Crystal	Method	Remark	Zero-frequency dielectric constant
amorphous Al88Ge12 oxide	ML-r2SCAN meta-GGA	a learned potential made the glass	8.8
amorphous Ga35Ge29Sn36	ML-r2SCAN meta-GGA	a learned potential made the glass	24.4
amorphous Hf48La32Ti20 oxide	ML-r2SCAN meta-GGA	a learned potential made the glass	22.2
amorphous B0.76P0.24OxNy (N/(N+O) = 0.24)	ML-r2SCAN meta-GGA	a learned potential made the glass	4.30
amorphous Ge30S19Se19Te32	ML-r2SCAN meta-GGA	a learned potential made the glass	13.4
amorphous MgO/Al2O3-doped WO3 (15.1 mol% MgO and 7.5 mol% Al2O3)	ML-r2SCAN meta-GGA	a learned potential made the glass	9.0
amorphous La2O3-Al2O3-ZrO2 (27.6 mol% ZrO2 and 22.4 mol% Al2O3, balance La2O3)	ML-r2SCAN meta-GGA	a learned potential made the glass	21.5
amorphous Al48Si44Na8 oxide	ML-r2SCAN meta-GGA	a learned potential made the glass	5.90
amorphous Ge23Sb12Se65	ML-r2SCAN meta-GGA	a learned potential made the glass	11.3
amorphous Si35Sn28P25Mg12 oxide	ML-r2SCAN meta-GGA	a learned potential made the glass	6.90
amorphous Si0.67Al0.24Ca0.09OxNy (N/(N+O) = 0.52)	ML-r2SCAN meta-GGA	a learned potential made the glass	8.2
amorphous ZrO2-GeO2-P2O5-B2O3 (27.6 mol% GeO2, 6.1 mol% P2O5 and 4.4 mol% B2O3, balance ZrO2)	ML-r2SCAN meta-GGA	a learned potential made the glass	13.8
amorphous HfO2/Al2O3-doped SiO2 (14.1 mol% HfO2 and 8.1 mol% Al2O3)	ML-r2SCAN meta-GGA	a learned potential made the glass	5.25
amorphous SiO2-Y2O3-P2O5 (21.8 mol% Y2O3 and 6.4 mol% P2O5, balance SiO2)	ML-r2SCAN meta-GGA	a learned potential made the glass	8.0
amorphous Si78Mg22 oxynitride with 7% N	ML-r2SCAN meta-GGA	a learned potential made the glass	5.41
amorphous Y2O3-MgO (46.2 mol% MgO, balance Y2O3)	ML-r2SCAN meta-GGA	a learned potential made the glass	16.7
amorphous Ga2O3-SnO2 (48.1 mol% Ga2O3, balance SnO2)	ML-r2SCAN meta-GGA	a learned potential made the glass	12.8
amorphous Sr0.78Hf0.22O1.22	ML-r2SCAN meta-GGA	a learned potential made the glass	14.3
amorphous Al0.93B0.07O1.5	ML-r2SCAN meta-GGA	a learned potential made the glass	8.2
amorphous Ta0.89Ti0.06Ga0.05O2.42	ML-r2SCAN meta-GGA	a learned potential made the glass	18.6
amorphous Ti46Si41B13 oxide	ML-r2SCAN meta-GGA	a learned potential made the glass	8.9
amorphous La0.65K0.15Hf0.12Y0.08OxNy (N/(N+O) = 0.32)	ML-r2SCAN meta-GGA	a learned potential made the glass	23.7
amorphous Ag78Ge22 oxide	ML-r2SCAN meta-GGA	a learned potential made the glass	15.1
amorphous Zn85Ge15 oxide	ML-r2SCAN meta-GGA	a learned potential made the glass	11.8